1. tetragonal MnTi3O6 in I41/amd: ML-DFT (r2SCAN) ΔEf -2.99 eV per atom
2. PdBr2I2 in C2/m: ML-r2SCAN+rVV10 electron effective mass 0.67 m₀
3. Rh in Fm-3m, dilute Ta solute: ML-DFT (r2SCAN) ΔH_sol (elemental solute reference) -2.29 eV
4. tetragonal ZnMnGa4S8 in P-4: ML-r2SCAN+rVV10 B0 50.6 GPa
5. Ni2Pd in P4/nmm: ML-DFT (r2SCAN) Drude plasma frequency 6.37 eV
6. monoclinic Ca2Cu2Al3 in C2/m: ML-DFT (r2SCAN) ΔEf -0.30 eV per atom
7. orthorhombic CeTe3P3S12 in Pma2: ML-HSE06, on the structure from r2SCAN+rVV10 optical dielectric constant ε∞ calculated with HSE06 5.88
8. PtSe2 in Pbca: ML-r2SCAN+rVV10 average linear thermal expansion coefficient at 300 K 7.4 ×10⁻⁶ K⁻¹
9. TaIr3(100)/CoPt(001) stack: ML-r2SCAN+rVV10 (remark: this method failed a lab check) ideal work of separation 5.93 J m-2
10. rhombohedral Li7TbTa2O10 in R3: ML-DFT (r2SCAN) electronic part of the relative permittivity at the r²SCAN level 3.61
11. monoclinic La2CuIrO6 in P21/c: ML-DFT (r2SCAN) Drude plasma frequency 0.66 eV
12. rhombohedral Li8Al7Zn3Cu3N4 in R3m: ML-DFT (r2SCAN) B0 93 GPa
13. hexagonal CaAg4Al6 in P-6m2: ML-DFT-PBEsol electron-phonon resistivity at 300 K 16.0 uOhm cm
14. NiBa4Te5 in I4/mmm: ML-r2SCAN, over all directions electron effective mass 1.73 m₀
15. Pb(111)/1L MoSSe (S side down) contact: ML-r2SCAN+rVV10 with HSE06 band edges (remark: this method failed a lab check) electron barrier height 0.24 eV
16. (221) tetragonal LaMg6 surface in P4/nbm: an ML model of the study of adsorption in HSE06 (starting from r2SCAN's structures) hybrid-DFT (HSE06) adsorption energy for *Cl -2.52 eV